ML-r2SCAN meta-GGA predicts that Mn2Pd4ZnSn (R-3m) has a formation energy with spin-orbit coupling of -0.50 eV/atom.
ML-r2SCAN meta-GGA gives Al<sub>2</sub>Pd<sub>2</sub>ZrMg (P-3m1) a formation energy with spin-orbit coupling of -0.67 eV/atom.